These calculated values have been blurred a little, so none is exact

compound & symmetry & case & method & remark & result \\
\hline
ordered Hf$_{0.5}$Zr$_{0.5}$O$_{2}$ & Pc & complex formed by an aluminum dopant on a hafnium site and a tantalum dopant on a hafnium site, an ordered alloy & approximate HSE06 hybrid DFT & - & binding energy (positive if they attract) (Al_Hf(-1) + Ta_Hf(+1) → Al_Hf–Ta_Hf(0)) 0.69 eV \\
w-AlN & - & complex formed by a silicon dopant on an aluminum site and an aluminum vacancy & approximate HSE06 hybrid DFT & - & transition level above valence band (-1/-2) 2.71 eV \\
wurtzite ZnO & P63mc & N on O's site & approximate HSE06 hybrid DFT & the host may rearrange around N_O(+3) & transition level above valence band (+3/0) 0.25 eV \\
anatase TiO2 & I41/amd & interstitial H next to interstitial H & approximate HSE06 hybrid DFT & - & binding energy (positive if they attract) (Fermi level at the conduction band's bottom) -0.14 eV \\
monoclinic ZrO$_{2}$ & P2$_{1}$/c & hafnium hopping between interstitial positions, +4 charge state & approximate r2SCAN meta-GGA & - & migration barrier (along [1 0 0]) 1.76 eV \\
bixbyite In$_{2}$O$_{3}$ & Ia-3 & hydrogen hopping between interstitial positions, +1 charge state & approximate r2SCAN meta-GGA & - & migration barrier (in all three dimensions) 0.68 eV \\
InGaZnO$_{4}$ & P2/m & complex formed by a nitrogen dopant on an oxygen site and a silicon dopant on a gallium site, an ordered alloy & approximate HSE06 hybrid DFT & - & binding energy (positive if they attract) (N_O(-1) + Si_Ga(+1) → N_O–Si_Ga(0)) 0.46 eV \\
h-BN & - & antisite boron on the nitrogen sublattice & approximate HSE06 hybrid DFT & B_N(+1) may not be converged & transition level below conduction band (+1/0) 5.08 eV \\